Estimated by a model fitted to DFT

When the Ba_Hf substitutional defect as a nearest neighbour of a single Be interstitial in baddeleyite-type HfO2 is calculated with surrogate HSE06 (remark: shallow levels aren't counted), the transition level above valence band (+2/0) is 1.07 eV.
When Ge in interstitial configuration carrying total charge 0 in Ga2O3 (β-phase) is calculated with ML-HSE06, the rate-limiting migration barrier is 0.53 eV.
We ran ML-HSE06 on S on O's site next to Sn on Zr's site in monoclinic ZrO2 (space group P21/c) and found that its binding energy of the complex formed via S_O(0) + Sn_Zr(0) → S_O–Sn_Zr(0) is 0.64 eV.
When a nearest-neighbor pair of palladium in place of one carbon atom and silver at a carbon site in 3C-SiC is calculated with surrogate HSE06, the binding energy for Ag_C(0) + Pd_C(+1) → Ag_C–Pd_C(+1) is 1.72 eV.